Predictions of a model fitted to DFT for known or invented materials (not calculations):

Task: estimate the ML-r2SCAN+rVV10 with HSE06 band edges result for hydrogen in an interstitial position (H(i)) in BeCd3Te4 in P-43m (remark: further charges may be stable).
Answer: transition level above valence band (+1/0) 0.88 eV

Q: What does ML-r²SCAN give for a (210)-oriented Rb2PtC2 surface in P4122?
A: The surface energy is 0.41 J/m2.

Task: estimate the ML model of a dielectric-dependent hybrid + SOC result for KTa0.5Nb0.5O3/KNb0.5Sb0.5O3 on BaSnO3(001) (remark: this method failed a lab check).
Answer: electron barrier from the first layer into the second 0.50 eV

Task: estimate the ML-r2SCAN+rVV10 with HSE06 band edges result for Zr(0001) on Ga2O3(010) (β-gallia structure).
Answer: electron barrier 0.42 eV

Task: estimate the ML-HSE06 + SOC result for the Cd0.0625Mg0.9375Se0.9375Te0.0625/InAs1−xPx (x = 0.9375) heterojunction on InP(001) (remark: this method failed a lab check).
Answer: hole barrier from the first layer into the second -1.00 eV

Q: What does ML-r2SCAN+rVV10 give for non-crystalline (ZnO)0.609(GeO2)0.241(In2O3)0.086(Ga2O3)0.063 (remark: a learned potential made the glass)?
A: The Young's modulus is 91 GPa.

Task: estimate the ML-r²SCAN result for Mn14Bi3N9 in R-3m.
Answer: shear modulus 47.2 GPa

Q: What does ML-r²SCAN give for Ca8ZnIn2 in Immm?
A: The estimated band gap is 0.00 eV.

Task: estimate the ML-HSE06, on the structure from r2SCAN+rVV10 result for C16H14N2O4S in P-1.
Answer: electronic permittivity in HSE06 3.03

Q: What does ML-r2SCAN with HSE06 band edges give for bismuth substituting for yttrium (Bi(Y)) in YWN3 in C2/c (at the defect's most favorable μ limit) (remark: further charges may be stable)?
A: The formation energy with Fermi level in mid gap is 1.40 eV.

Task: estimate the ML-r2SCAN+rVV10 result for amorphous Te78Hf22 oxynitride with 10% N (remark: a learned potential made the glass).
Answer: formation energy -1.59 eV/atom

Q: What does ML-r2SCAN+rVV10 with HSE06 band edges give for a film of Ga (010) on Ti-ended PbTiO3 (100)?
A: The electron barrier is 0.82 eV.

Q: What does ML-r²SCAN give for Mo2N on a Si (100) substrate?
A: The interface energy is 1.05 J/m².

Q: What does ML-r2SCAN+rVV10 give for bilayer TaMoS4 (remark: this method failed a lab check)?
A: The work of separation is 0.376 J/m².

Q: What does ML-r2SCAN+rVV10 give for non-crystalline (Y2O3)0.367(Al2O3)0.248(Sc2O3)0.22(WO3)0.165 (remark: a learned potential made the glass)?
A: The Young's modulus is 117 GPa.

Task: estimate the ML-r2SCAN+rVV10 with HSE06 band edges result for lithium substituting for cadmium (Li(Cd)) in ordered Mg0.5Cd0.5Te in P-4m2 (remark: further charges may be stable).
Answer: transition level above valence band (0/-1) 0.29 eV